Rough figures, taken from calculations and perturbed at random

[approximate DFT-HSE06] zinc-blende CdTe [F-43m], Ag on Cd's site next to Ga on Cd's site: association energy for p-type limit, EF = Ev (positive means attraction) = -0.38 eV
[approximate DFT-HSE06] 2H-tungsten diselenide, H interstitial complexed with a H interstitial: association energy for neutral pair from neutral constituents (positive means attraction) = 1.53 eV
[approximate DFT-HSE06] monoclinic zirconia, Zr-site Sc complexed with Zr-site Y (remark: the host may rearrange around Sc_Zr–Y_Zr(0); the host may rearrange around Sc_Zr(+1); the host may rearrange around Y_Zr(+1)): association energy for Fermi level at the host's own trapped hole's level (positive means attraction) = 1.33 eV
[approximate DFT-HSE06] GaN (gallium nitride), N-site F complexed with N-site F: association energy for F_N^{0} + F_N^{0} -> (F_N-F_N)^{0} (positive means attraction) = 1.49 eV
[approximate DFT-HSE06] 2H-tungsten disulfide, W-site Mo complexed with S-site O: association energy for Mo_W^{0} + O_S^{0} -> (Mo_W-O_S)^{0} (positive means attraction) = -0.28 eV
[approximate DFT-HSE06] monoclinic hafnium oxide [P21/c], Hf-site Sr complexed with the O vacancy: association energy for Sr_Hf^{2-} + V_O^{1+} -> (Sr_Hf-V_O)^{1-} (positive means attraction) = 1.11 eV
[approximate DFT-r2SCAN] corundum alumina [R-3c], interstitial Li diffusion, 1+ charge state: ΔEm for migration in the (0 0 1) plane = 2.31 eV
[approximate DFT-HSE06] diamond (carbon), substitutional Al complexed with substitutional Mg: (1+/0) donor level above the valence band = 0.8 eV
[approximate DFT-HSE06] fluorite calcium fluoride, Ca vacancy complexed with the Ca vacancy (remark: the host may rearrange around v_Ca–v_Ca(0); the host may rearrange around v_Ca(0)): association energy for V_Ca^{0} + V_Ca^{0} -> (V_Ca-V_Ca)^{0} (positive means attraction) = 1.42 eV
[approximate DFT-HSE06] β-Si3N4 [P63/m], Al on Si's site next to Si on N's site: association energy for Al_Si^{1-} + Si_N^{1+} -> (Al_Si-Si_N)^{0} (positive means attraction) = -0.03 eV
[approximate DFT-r2SCAN] hexagonal boron nitride [P63/mmc], interstitial O diffusion, neutral charge state: ΔEm for migration in the (0 0 1) plane = 0.18 eV
[approximate DFT-HSE06] bixbyite indium oxide [Ia-3], In-site Al complexed with In-site Hf: association energy for EF = Ev + Eg/2 (positive means attraction) = -0.35 eV